These calculated values have been blurred a little, so none is exact

Within approximate HSE06, a C-on-O substitution adjacent to an Al-on-Hf substitution in HfZrO<sub>4</sub> (Pc) (an ordered alloy) is found to have an E<sub>bind</sub> (positive means attraction) for (Al<sub>Hf</sub>–C<sub>O</sub>)′′′ formed from Al<sub>Hf</sub>′ + C<sub>O</sub>′′ of -0.21 eV. An oxygen–hafnium divacancy in monoclinic HfO<sub>2</sub> was studied in approximate HSE06 (remark: v_Hf(-4) may not be converged), where its E<sub>bind</sub> (positive means attraction) for (Vac<sub>Hf</sub>–Vac<sub>O</sub>)′′ formed from Vac<sub>Hf</sub>′′′′ + Vac<sub>O</sub><sup>••</sup> equals 3.55 eV.